BeSiN2 (space group P-4m2)
functional: ML-r2SCAN meta-GGA
high-frequency dielectric constant ε_∞ (r2SCAN): 4.36

ordered Sn0.2Si2.8Ga5 (space group P-4)
functional: ML-HSE06 with spin-orbit coupling
predicted band-gap energy: 0.00 eV

Mg2O(TaO3)2 (space group Pa-3), (100) facet
functional: ML-r2SCAN meta-GGA
VBM depth below vacuum: 7.23 eV

Ba4PaIr3O12 (space group R-3m)
functional: ML-r2SCAN meta-GGA
average electron effective mass: 3.6 m0

amorphous Hf–Al–Si–O–N (17.1 at.% Hf, 9.6 at.% Al, 8.9 at.% Si, 60.6 at.% O and 3.9 at.% N)
functional: ML-r²SCAN+rVV10
remark: a learned potential made the glass
density: 6.27 g/cm^3

ScPt3 on GaSb(110)
functional: ML-r²SCAN with HSE06 band edges
remark: this method failed a lab check
electron Schottky barrier: 0.38 eV

Zr3ZnN (space group Pm-3m), (111) facet
functional: ML-RPBE
DFT (RPBE) adsorption energy for N*: -2.59 eV

La2SiRu2 (space group C2/c)
functional: ML-r2SCAN meta-GGA
shear modulus G: 25.7 GPa

BiV2S4 (space group R-3m)
functional: ML-r2SCAN meta-GGA
incompressibility: 43.0 GPa

Bi2S3 (space group R3m)
functional: ML-r²SCAN and r²SCAN+rVV10
high-frequency dielectric constant ε_∞: 11.4

amorphous Si–La–O (29.1 at.% Si, 5.1 at.% La and 65.8 at.% O)
functional: ML-r²SCAN+rVV10
remark: a learned potential made the glass
density: 2.92 g/cm^3

BaLa2Ni (space group R-3m), neutral La-site vacancy, La-rich
functional: ML-r2SCAN meta-GGA
ΔE_f: 1.75 eV

In0.375Ga0.625As0.6875Sb0.3125–In0.9375Al0.0625As0.875Sb0.125 heterointerface on a (001) InP substrate
functional: ML-HSE06 with spin–orbit coupling
remark: this method failed a lab check
valence band offset ΔE_v (positive if lower in In0.9375Al0.0625As0.875Sb0.125): 0.08 eV

Ac2Be2O5 (space group C2/c)
functional: ML-r2SCAN meta-GGA
high-frequency dielectric constant ε_∞ (r2SCAN): 4.08

MgFeCl6 (space group C2)
functional: ML-HSE06 hybrid DFT
predicted band-gap energy: 1.03 eV

film of LaC2 on Si(110)
functional: ML-r²SCAN with HSE06 band edges
remark: this method failed a lab check
electron Schottky barrier: 0.45 eV